Approximate values from a learned model for real and hypothetical materials

With ML-r²SCAN with HSE06's shift, we obtain for silicon calcium oxynitride glass (Ca/(Si+Ca) = 0.21, N/(N+O) = 0.18) (remark: a learned potential made the glass; this method failed a lab check) a predicted Tauc band gap of 5.82 eV.
With ML-r²SCAN with HSE06's shift, we obtain for amorphous Ge70Si30 oxynitride with 17% N (remark: a learned potential made the glass; this method failed a lab check) a predicted Tauc band gap of 4.28 eV.
Calculations on amorphous La39Y32Hf19Zr10 oxide with ML-r²SCAN with HSE06's shift (remark: a learned potential made the glass; this method failed a lab check) yield a predicted Tauc band gap of 5.27 eV.
Calculations on aluminum calcium oxynitride glass (Ca/(Al+Ca) = 0.12, N/(N+O) = 0.14) with ML-r²SCAN with HSE06's shift (remark: a learned potential made the glass; this method failed a lab check) yield a predicted Tauc band gap of 4.93 eV.
With ML-r²SCAN with HSE06's shift, we obtain for Ge0.77Sc0.15Si0.08O1.93 glass (remark: a learned potential made the glass; this method failed a lab check) a predicted Tauc band gap of 4.86 eV.
Calculations on Ge0.4As0.06Te0.29S0.25 glass with ML-r²SCAN with HSE06's shift (remark: a learned potential made the glass; this method failed a lab check) yield a predicted Tauc band gap of 0.69 eV.
Calculations on Zr0.68Ca0.18Si0.14O1.82 glass with ML-r²SCAN with HSE06's shift (remark: a learned potential made the glass; this method failed a lab check) yield a predicted Tauc band gap of 5.30 eV.
Calculations on P0.15Se0.2S0.65 glass with ML-r²SCAN with HSE06's shift (remark: a learned potential made the glass; this method failed a lab check) yield a predicted Tauc band gap of 2.16 eV.
Calculations on hafnium aluminum oxynitride glass (Al/(Hf+Al) = 0.13, N/(N+O) = 0.33) with ML-r²SCAN with HSE06's shift (remark: a learned potential made the glass; this method failed a lab check) yield a predicted Tauc band gap of 3.65 eV.
With ML-r²SCAN with HSE06's shift, we obtain for Ti0.54La0.29Nb0.17O1.94 glass (remark: a learned potential made the glass; this method failed a lab check) a predicted Tauc band gap of 4.29 eV.
Calculations on P0.68Hf0.19Y0.13O2.28 glass with ML-r²SCAN with HSE06's shift (remark: a learned potential made the glass; this method failed a lab check) yield a predicted Tauc band gap of 6.70 eV.
Calculations on amorphous Co53Si37Mg10 oxide with ML-r²SCAN with HSE06's shift (remark: a learned potential made the glass; this method failed a lab check) yield a predicted Tauc band gap of 4.16 eV.
With ML-r²SCAN with HSE06's shift, we obtain for Si0.53Ca0.22B0.18Ti0.07O1.69 glass (remark: a learned potential made the glass; this method failed a lab check) a predicted Tauc band gap of 4.74 eV.
With ML-r²SCAN with HSE06's shift, we obtain for Si0.08Sb0.14Se0.71S0.07 glass (remark: a learned potential made the glass; this method failed a lab check) a predicted Tauc band gap of 1.41 eV.
With ML-r²SCAN with HSE06's shift, we obtain for amorphous Ag33Ga28Ge28Zn11 oxide (remark: a learned potential made the glass; this method failed a lab check) a predicted Tauc band gap of 2.70 eV.
Calculations on non-crystalline Ge$_{44}$As$_{32}$P$_7$Se$_{17}$ (at.%) with ML-r²SCAN with HSE06's shift (remark: a learned potential made the glass; this method failed a lab check) yield a predicted Tauc band gap of 0.51 eV.
Calculations on silicon calcium oxynitride glass (Ca/(Si+Ca) = 0.13, N/(N+O) = 0.17) with ML-r²SCAN with HSE06's shift (remark: a learned potential made the glass; this method failed a lab check) yield a predicted Tauc band gap of 5.90 eV.
With ML-r²SCAN with HSE06's shift, we obtain for Fe0.14Ge0.42Se0.44 glass (remark: a learned potential made the glass; this method failed a lab check) a predicted Tauc band gap of 1.06 eV.
Calculations on silicon aluminum hafnium oxynitride glass (Al/(Si+Al+Hf) = 0.3, Hf/(Si+Al+Hf) = 0.2, N/(N+O) = 0.9) with ML-r²SCAN with HSE06's shift (remark: a learned potential made the glass; this method failed a lab check) yield a predicted Tauc band gap of 3.77 eV.
With ML-r²SCAN with HSE06's shift, we obtain for Al0.71Sn0.29O1.65 glass (remark: a learned potential made the glass; this method failed a lab check) a predicted Tauc band gap of 3.70 eV.
With ML-r²SCAN with HSE06's shift, we obtain for Ga0.61Bi0.21Ti0.13Si0.05O1.59 glass (remark: a learned potential made the glass; this method failed a lab check) a predicted Tauc band gap of 4.01 eV.
Calculations on Ga0.34Ge0.13Te0.1Se0.43 glass with ML-r²SCAN with HSE06's shift (remark: a learned potential made the glass; this method failed a lab check) yield a predicted Tauc band gap of 1.28 eV.
Calculations on silicon aluminum oxynitride glass (Al/(Si+Al) = 0.12, N/(N+O) = 0.34) with ML-r²SCAN with HSE06's shift (remark: a learned potential made the glass; this method failed a lab check) yield a predicted Tauc band gap of 5.53 eV.
With ML-r²SCAN with HSE06's shift, we obtain for amorphous Hf46Nb22Ti17La15 oxide (remark: a learned potential made the glass; this method failed a lab check) a predicted Tauc band gap of 4.36 eV.